Compound & Symmetry & Case & Functional & Remark & E(0/-1) - E$_{VBM}$ [eV] \\
\hline
CdGeN$_{2}$ & I-42d & Al$_{Ge}$ defect & ML-HSE06 hybrid DFT & further charges may be stable & 0.3 \\
CdGa4As4Se & R3m & P on Se's site & ML-r2SCAN with HSE06 band edges & further charges may be stable & 0.0 \\
MgV$_{2}$O$_{6}$ & Pbcn & Mo$_{V}$ defect & ML-r2SCAN with HSE06 band edges & further charges may be stable & 3.4 \\
AlBi4B3Te4O24 & P-1 & Zr on Te's site & ML-r2SCAN with HSE06 band edges & further charges may be stable & 0.6 \\
SrErCuS$_{3}$ & Cmcm & Pb$_{Sr}$ defect & ML-DD-RSH-CAM & further charges may be stable; 4f levels left out & 2.5 \\
Mn2FeN6O12 & Aem2 & O vacancy & ML-r2SCAN with HSE06 band edges & further charges may be stable & 2.4 \\
Cu$_{2}$MgGeTeSe$_{3}$ & Cm & I$_{Se}$ defect & ML-HSE06 hybrid DFT & further charges may be stable & 1.1 \\
Ba2InGaO5 & Imma & N on O's site & ML-DD-RSH-CAM & further charges may be stable & 2.3 \\
SrAg$_{2}$SiS$_{4}$ & I222 & As$_{S}$ defect & ML-r2SCAN with HSE06 band edges & further charges may be stable & 0.2 \\
Si9H7AgN2 & P21 & H vacancy & ML-r2SCAN+rVV10 with HSE06 band edges & further charges may be stable & 1.5 \\
ZnBe$_{3}$Te$_{4}$ & R3m & Vac$_{Be}$ defect & ML-r2SCAN with HSE06 band edges & further charges may be stable & 0.2 \\
PKU-5 (Al4B6O15) & - & Be on B's site & ML-r2SCAN with HSE06 band edges & further charges may be stable & 2.2 \\
TiNbVO$_{6}$ & C2/m & N$_{O}$ defect & ML-r2SCAN with HSE06 band edges & further charges may be stable & 1.1 \\
TiBe$_{9}$SiN$_{8}$ & P-31c & Al$_{Ti}$ defect & ML-r2SCAN with HSE06 band edges & further charges may be stable & 0.5 \\
Si$_{3}$N$_{4}$ & P31c & Cr$_{Si}$ defect & ML-HSE06 hybrid DFT & further charges may be stable & 2.9 \\
KInBiSb$_{2}$P & Pnma & Vac$_{P}$ defect & ML-r2SCAN with HSE06 band edges & further charges may be stable & 0.5 \\
Zn2SnSiP4 & I-4 & Mn on Sn's site & ML-r2SCAN with HSE06 band edges & further charges may be stable & 0.6 \\
Ca6FeCrN6 & P-6 & N on Fe's site & ML-DD-RSH-CAM & further charges may be stable & 1.7 \\
GaAlN2 & P3m1 & C on N's site & ML-HSE06 hybrid DFT & further charges may be stable & 1.2 \\
ZnTe & - & Br$_{Te}$ defect & ML-HSE06 hybrid DFT & further charges may be stable & 2.2 \\
BaZrO$_{3}$ & I4/mcm & Nb$_{Zr}$ defect & ML-HSE06 hybrid DFT & further charges may be stable & 4.3 \\
Sc$_{3}$SbS$_{3}$ & I4$_{1}$32 & Vac$_{S}$ defect & ML-HSE06 hybrid DFT & further charges may be stable & 0.8 \\
HfO2 & P21/c & Sr on Hf's site & ML-r2SCAN with HSE06 band edges & further charges may be stable & 0.8 \\
AgCuZnGeTe$_{4}$ & I-4 & Vac$_{Te}$ defect & ML-DD-RSH-CAM & further charges may be stable & 0.5 \\
In7GaO12 & C2/c & Sn on In's site & ML-r2SCAN with HSE06 band edges & further charges may be stable & 3.1 \\
Ho$_{2}$WO$_{6}$ & P2$_{1}$2$_{1}$2$_{1}$ & H$_{i}$ defect & ML-DD-RSH-CAM & further charges may be stable; 4f levels left out & 5.6 \\
Ba2MgSi2O7 & C2/c & K on Ba's site & ML-r2SCAN with HSE06 band edges & further charges may be stable & 1.5 \\
RuSi & P213 & Al on Si's site & ML-r2SCAN with HSE06 band edges & further charges may be stable & 0.0 \\
Y2Nb9MoO18 & P21 & W on Nb's site & ML-DD-RSH-CAM & further charges may be stable & 1.8 \\
Sr$_{4}$Hf$_{3}$SnO$_{12}$ & P-1 & C$_{O}$ defect & ML-DD-RSH-CAM & further charges may be stable & 4.4 \\
EuMg$_{2}$Bi$_{2}$ & P-3m1 & Vac$_{Bi}$ defect & ML-r2SCAN+rVV10 with HSE06 band edges & further charges may be stable & 0.8 \\
Hf$_{2}$SiN$_{4}$ & Imma & Vac$_{N}$ defect & ML-r2SCAN with HSE06 band edges & further charges may be stable & 2.2 \\